Estimates, from a fitted model

ML-estimated bulk modulus [GPa]
HfBi2 is 79
Rb2VGeO5 is 50.0
TbFeNi3Te3S3 is 72
HfPt2 is 209
HoIr3 is 214
Fe2Te3O8 is 41.0
Cd2Sn is 45.9
FeIr4 is 304
AuRu2 (P63/mmc, No. 194) is 238
CaF3Na is 57
Ga(ClO3)3 is 21.6
Zr3Si is 115
CeP2 is 79
W0.96Mo0.04 is 315
AlGd0.7Dy0.3O3 is 197
CsMn4P3S0.6O11.4 is 75
Zr15Ti4Sn9C5 is 129
PtNb2O6 is 195
Sc2Ir2O7 is 222
AsSbFe2O8 is 121
Fe0.05V5.95O11 is 208
LaAgSn (P-62m, No. 189) is 64
Ag14Fe4O13 is 94
Sc2Si9W36N is 303